Estimates, from a fitted model

Input parameters for Mo2Pb2O7: ML-estimated Debye temperature θ_D = 234 K
Input parameters for Cu2Pd3B: ML-estimated Debye temperature θ_D = 255 K
Input parameters for Sr3.76Zr0.24Bi3: ML-estimated Debye temperature θ_D = 153 K
Input parameters for TiB2N: ML-estimated Debye temperature θ_D = 1171 K
Input parameters for CeP4.85V0.15O14: ML-estimated Debye temperature θ_D = 480 K
Input parameters for Ba0.76Zr0.24Ge3: ML-estimated Debye temperature θ_D = 279 K
Input parameters for PrScVCoB: ML-estimated Debye temperature θ_D = 324 K
Input parameters for KSrZr2F11: ML-estimated Debye temperature θ_D = 304 K
Input parameters for Ni8Pb3: ML-estimated Debye temperature θ_D = 258 K
Input parameters for TaCoCe: ML-estimated Debye temperature θ_D = 226 K
Input parameters for Ru0.8Rh0.2: ML-estimated Debye temperature θ_D = 427 K
Input parameters for FeGe5 (space group I4/mcm): ML-estimated Debye temperature θ_D = 312 K